A machine-learned model estimated all of the following values to approximate the stated functional; they are not calculations or measurements. Some random noise has been added.

The short answer is that the ML-r²SCAN segregation energy (negative when the best interface site is more stable than a site inside the semiconductor) for a substitutional Te atom at the SiGe(110) face beneath a layer of PdTe2 (remark: an idealized interface) is about -1.8 eV.
For the interface segregation energy for Se on the Si sublattice sitting between the Sr film and the SiGe(100) surface (remark: an idealized interface), the ML-r²SCAN value is about -4.0 eV.
The ML-r²SCAN prediction for the interface segregation energy (referenced to the dopant inside the semiconductor, negative if the best interface site attracts it) of substitutional As at the boundary between Si(111) and a film of La (fcc) (remark: an idealized interface) is about -0.7 eV.
What does ML-r²SCAN give for the segregation energy of a single Nb interstitial placed at the CuTe (relaxed from COD 1526237)-on-Si(110) interface (remark: an idealized interface)? -2.7 eV.
